Learned estimates of DFT results for known or invented materials (not simulated directly):

Q: What does ML-HSE06+D3 give for chalcopyrite AgAlTe₂?
A: The electronic contribution to the dielectric constant is 7.24.

Q: What does ML-DFT (r2SCAN) give for trigonal GdCuO₂ (P3m1)?
A: The r2SCAN high-frequency relative permittivity is 5.31.

Q: What does ML-hybrid DFT (HSE06) give for monoclinic Ce₂Te₄O₁₁ (C2/c)?
A: The electronic contribution to the dielectric constant is 4.02.

Q: What does ML-DFT (r2SCAN) give for Pb3O4 (P21/m)?
A: The electronic contribution to the dielectric constant is 5.96.

Task: estimate the ML-DFT (r2SCAN) result for orthorhombic Li₃InTe₃ (Cmc2₁).
Answer: r2SCAN high-frequency relative permittivity 5.49

Task: estimate the ML-DFT (r2SCAN) result for orthorhombic Sr₉Zr₃Mn₆N₁₆ (Ama2).
Answer: electronic contribution to the dielectric constant 8.3

Task: estimate the ML-DFT (r2SCAN) result for LiMgPO4 (P31c).
Answer: electronic contribution to the dielectric constant 2.32

Q: What does ML-r2SCAN+U and HSE06 give for monoclinic CuNOF₄ (Cc)?
A: The electronic contribution to the dielectric constant is 2.52.

Task: estimate the ML-DFT (r2SCAN) result for MgGe(SO4)3 (R3c).
Answer: electronic contribution to the dielectric constant 2.53

Task: estimate the ML-DFT (r2SCAN) result for orthorhombic C₈H₈O₄W (Aea2).
Answer: electronic contribution to the dielectric constant 2.91

Q: What does ML-DFT (r2SCAN) give for Cs7Ag6Po2As5 (R-3m)?
A: The r2SCAN high-frequency relative permittivity is 6.36.

Q: What does ML-DFT (r2SCAN) give for SeO3 (Fd-3m)?
A: The r2SCAN high-frequency relative permittivity is 3.97.

Task: estimate the ML-hybrid DFT (HSE06) result for tetragonal Rb₄OI₂ (I4/mmm).
Answer: electronic contribution to the dielectric constant 2.71

Q: What does ML-r2SCAN and r2SCAN+rVV10 give for orthorhombic K₃Ba₂NpS₆ (Pmn2₁)?
A: The electronic contribution to the dielectric constant is 4.44.

Task: estimate the ML-r2SCANh result for Be2SiON2 (I-4m2).
Answer: electronic contribution to the dielectric constant 3.75

Q: What does ML-hybrid DFT (HSE06) give for monoclinic Li₅Ge₃Au₂Se₁₀ (P2₁/c)?
A: The electronic contribution to the dielectric constant is 6.33.

Task: estimate the ML-hybrid DFT (HSE06) result for rhombohedral Sr₆CaSn(BSe₃)₆ (R-3).
Answer: electronic contribution to the dielectric constant 5.71

Q: What does ML-DFT (r2SCAN) give for monoclinic SrSO₄ (P2₁/c)?
A: The r2SCAN high-frequency relative permittivity is 2.63.

Q: What does ML-DFT (r2SCAN) give for rocksaline MgWN₂?
A: The r2SCAN high-frequency relative permittivity is 10.2.

Task: estimate the ML-hybrid DFT (HSE06) result for rhombohedral TlFe₂SbF₁₀ (R-3m).
Answer: electronic contribution to the dielectric constant 2.66

Q: What does ML-DFT (r2SCAN) give for rhombohedral PbSnTe₂ (R-3m)?
A: The electronic contribution to the dielectric constant is 30.5.

Task: estimate the ML-DFT (r2SCAN) result for monoclinic ordered NbIrGe₀.₅Si₀.₅ (Pm).
Answer: r2SCAN high-frequency relative permittivity 18.1

Task: estimate the ML-DFT (r2SCAN) result for monoclinic AgBeTlTe₃ (P2₁).
Answer: r2SCAN high-frequency relative permittivity 11.1

Task: estimate the ML-hybrid DFT (HSE06) result for InAlTeO6 (P-31c).
Answer: electronic contribution to the dielectric constant 3.58